Machine-learning estimates, not calculations

surrogate r2SCAN+rVV10 predicts that NiGe (001)/Cr$_{3}$C (001) has a work per unit area to separate the interface into two free surfaces of 4.74 J/m2.

surrogate r2SCAN+rVV10 predicts that AgAuF$_{4}$ (110)/ZnGeP$_{2}$ (110) has a work per unit area to separate the interface into two free surfaces of 1.18 J/m2.